Surrogate-model predictions

| formula | functional | remark | W_sep [J/m^2] |
|---|---|---|---|
| AuCu3-type TmIn3(111) grown on trigonal CaZn2As2(0001) | ML-predicted r²SCAN+rVV10 | this method failed a lab check: work of separation | 1.14 |
| Pm-3m Pd3Sn(111) on P63/mmc Ti(0001) | ML-predicted r²SCAN+rVV10 | - | 4.53 |
| I41/amd MoB(001) on R3c ZnSnO3(11-20) | ML-predicted r²SCAN+rVV10 | this method failed a lab check: work of separation | 1.88 |
| Pnma BaCl2(001) on Fm-3m K2Pt(111) | ML-predicted r²SCAN+rVV10 | - | 0.47 |
| tetragonal BaHfN2(001) grown on kesterite Cu2ZnGeTe4(100) | ML-predicted r²SCAN+rVV10 | - | 0.54 |
| Fm-3m VH2(110) on F-43m BeTe(110) | ML-predicted r²SCAN+rVV10 | this method failed a lab check: work of separation | 1.2 |
| hexagonal cobalt(10-10) grown on monoclinic Nb6C5(11-1) | ML-predicted r²SCAN+rVV10 | - | 3.35 |
| cubic zirconium dodecaboride (111) grown on trigonal MgBe2N2(0001) | ML-predicted r²SCAN+rVV10 | this method failed a lab check: work of separation | 1.69 |